Machine-learning estimates, not calculations

We ran estimated DFT-HSE06 on a substitutional Na impurity at the Zr site next to a substitutional K impurity at the Si site in ZrSiO4 (space group I41/amd, tetragonal) and found that its binding energy Eb for K_{Si}[−1] + Na_{Zr}[−1] ⇌ (K_{Si}–Na_{Zr})[−2] (positive if bound) is 2.07 eV.